Values estimated by a neural network for real and hypothetical materials (not calculations):

Within ML-r2SCAN, KTl3F10 (Fm-3m) is found to have a highest LO phonon frequency at Γ of 516 cm-1.
Within ML-r2SCAN, potassium metagallate (R-3m) is found to have a highest LO phonon frequency at Γ of 622 cm-1.
Within ML-r2SCAN, CdB4O7 (Cmcm) is found to have a highest LO phonon frequency at Γ of 1352 cm-1.
Within ML-r2SCAN+U, SeGa2O4 (Fd-3m) is found to have a highest LO phonon frequency at Γ of 682 cm-1.
Sr2TaN3 (C2/c) was studied in ML-r2SCAN, where its highest LO phonon frequency at Γ equals 916 cm-1.
Cs5Ge2F13 (C2/m) was studied in ML-r2SCAN, where its highest LO phonon frequency at Γ equals 625 cm-1.
Within ML-r2SCAN, Nd2MgS4 (C2/m) is found to have a highest LO phonon frequency at Γ of 372 cm-1.
Within ML-r2SCAN+U, CaMo3Se6(PSe4)2 (P21/m) is found to have a highest LO phonon frequency at Γ of 463 cm-1.
KSnON (Pca21) was studied in ML-r2SCAN, where its highest LO phonon frequency at Γ equals 768 cm-1.
MnAgDySe3 (P21/m) was studied in ML-r2SCAN, where its highest LO phonon frequency at Γ equals 223 cm-1.
Y13Gd3O24 (C2) was studied in ML-r2SCAN, where its highest LO phonon frequency at Γ equals 607 cm-1.
Within ML-r2SCAN+rVV10, Sr5As2TeSe (Cmc21) is found to have a highest LO phonon frequency at Γ of 208 cm-1.